Surrogate-model predictions

estimated HSE06 predicts that Ba on Hf's site next to interstitial Co in monoclinic HfO2 (P21/c) (remark: shallow levels aren't counted) has a transition level above valence band (-1/-2) of 4.52 eV. ML-predicted HSE06 gives Hf on Ga's site next to Sn on Ga's site in wurtzite GaN (P63mc) (remark: shallow levels aren't counted) a transition level above valence band (+2/+1) of 3.09 eV. estimated HSE06 gives a pair made of Mn replacing Ga and Sn replacing Ga in beta-gallium oxide (remark: shallow levels aren't counted) a transition level above valence band (+2/+1) of 1.35 eV.